Neural-network predictions for real and hypothetical materials (not calculations)

antipovite (Cu₅O₁₀P₂), (110) surface plane, from the bulk band edges
functional: ML-hybrid DFT (HSE06)
VBM depth below vacuum: 7.8 eV